Machine-learning estimates, not calculations

- P4/mmm CuAu(110) on P63/mmc ScTe(10-13): ML-predicted r²SCAN+rVV10 ideal work of separation (W_sep) 2.2 J m-2
- Cmcm TiSi2(010) on Pna21 MgGeN2(100): ML-predicted r²SCAN+rVV10 (remark: this method failed a lab check: work of separation) ideal work of separation (W_sep) 2.3 J m-2
- I-4 ZnGa2Te4(100) on I41/amd BaCu2O2(001): ML-predicted r²SCAN+rVV10 ideal work of separation (W_sep) 0.62 J m-2
- P6_3/m Nb3S4(11-20) on a P-3m1 palladium ditelluride (0001) substrate: ML-predicted r²SCAN+rVV10 ideal work of separation (W_sep) 0.59 J m-2
- Fm-3m hafnium dodecaboride (111) on a P6/mmm tantalum diboride (0001) substrate: ML-predicted r²SCAN+rVV10 ideal work of separation (W_sep) 7.35 J m-2
- Pb(111) on BaF2(111) (fluorite structure): ML-predicted r²SCAN+rVV10 (remark: this method failed a lab check: a work of adhesion's change between two substrates) separation work 0.31 J m-2
- Pm-3m LaPb3(111) on a R-3m thallium bismuth sulfide (0001) substrate: ML-predicted r²SCAN+rVV10 (remark: this method failed a lab check: work of separation) ideal work of separation (W_sep) 0.39 J m-2
- Fm-3m barium sulfide (100) on a P4/nmm AgLaOS(001) substrate: ML-predicted r²SCAN+rVV10 ideal work of separation (W_sep) 1.06 J m-2
- I4/mmm Pt2Si(101) on C2/c Cu6Sn5(100): ML-predicted r²SCAN+rVV10 ideal work of separation (W_sep) 2.1 J m-2
- Pnnm copper diselenide (010) on a P-4m2 InGaSb2(112) [zincblende (110)] substrate: ML-predicted r²SCAN+rVV10 (remark: this method failed a lab check: work of separation) ideal work of separation (W_sep) 0.51 J m-2
- Pm-3m Sr3BiN(110) on Ia-3 Lu2O3(110): ML-predicted r²SCAN+rVV10 ideal work of separation (W_sep) 1.17 J m-2
- P6_3/mmc titanium aluminum carbide 312 (0001) on a Fm-3m diiridium phosphide (100) substrate: ML-predicted r²SCAN+rVV10 ideal work of separation (W_sep) 6.21 J m-2